Estimates for ideal, clean interfaces

MgAg(100) [Pm$\bar{3}$m] on a silica(100) [P4$_1$2$_1$2] substrate by ML-predicted r2SCAN+rVV10 (remark: this method failed a lab check: work of separation) -> work per unit area to separate the interface into two free surfaces 2.39 J/m2
molybdenum(100) [Im$\bar{3}$m] on an yttrium disilicide (001) [I4$_1$/amd] substrate by ML-predicted r2SCAN+rVV10 -> work per unit area to separate the interface into two free surfaces 4.3 J/m2